Surrogate-model predictions

cubic TiN(100)/trigonal Ag2F(10-10) by ML-predicted r2SCAN+rVV10 -> work of separation 1.96 J/m²
tetragonal RbAlF4(001)/HfO2(110) (Pca21) by ML-predicted r2SCAN+rVV10 -> work of separation 0.34 J/m²
tetragonal Mo5Si3(110)/cubic Co(100) by ML-predicted r2SCAN+rVV10 -> work of separation 4.74 J/m²
tetragonal SrS2(112)/orthorhombic FeSe2(101) by ML-predicted r2SCAN+rVV10 -> work of separation 0.68 J/m²
cubic Ta3Al2C(100)/cubic HfC(100) by ML-predicted r2SCAN+rVV10 -> work of separation 3.05 J/m²
trigonal Co2AlSi2(0001)/cubic GaP(111)B by ML-predicted r2SCAN+rVV10 (remark: this method failed a lab check: work of separation) -> work of separation 1.87 J/m²
Cmcm LaRh(010) on P6/mmm TiB2(0001) by ML-predicted r2SCAN+rVV10 -> work of separation 3.16 J/m²
cubic PdCu3(111)/tetragonal WSi2(110) by ML-predicted r2SCAN+rVV10 -> work of separation 3.76 J/m²
hexagonal MnAs(10-11)/cubic Ni(100) by ML-predicted r2SCAN+rVV10 -> work of separation 3.24 J/m²
Ca(001) on Zr-ended SrZrO3(101) (orthorhombic perovskite structure) by ML-predicted r2SCAN+rVV10 (remark: this method failed a lab check: a work of adhesion's change between two substrates) -> work of separation 1.11 J/m²
cubic Ni3Si(111)/tetragonal SrAu2O4(110) by ML-predicted r2SCAN+rVV10 (remark: this method failed a lab check: work of separation) -> work of separation 3.29 J/m²
cubic AlP(110)/tetragonal AgInSe2(101) by ML-predicted r2SCAN+rVV10 -> work of separation 0.62 J/m²
Fm-3m Ag(111) on P6/mmm YCo5(10-10) by ML-predicted r2SCAN+rVV10 -> work of separation 2.63 J/m²
P2/c MgWO4(110) on Pm-3m CsCl(110) by ML-predicted r2SCAN+rVV10 -> work of separation 0.42 J/m²
cubic V(111)/hexagonal C(0001) by ML-predicted r2SCAN+rVV10 -> work of separation 1.62 J/m²
P4/mmm CoPt(001) on I-4 ZnAl2Te4(100) by ML-predicted r2SCAN+rVV10 (remark: this method failed a lab check: work of separation) -> work of separation 1.93 J/m²